Approximate values from a learned model (not calculations).

ML-r2SCAN with hybrid band edges predicts that the InSb–a-Al0.8La0.2O1.09N0.27 interface (remark: a learned potential made the glass; this method failed a lab check) has a conduction band offset (CBO, Al0.8La0.2O1.09N0.27 relative to InSb) of 3.13 eV.
ML-r2SCAN with hybrid band edges predicts that amorphous Mg2N2O7 on GaN (remark: a learned potential made the glass; this method failed a lab check) has a conduction band offset (CBO, Mg2N2O7 relative to GaN) of 2.42 eV.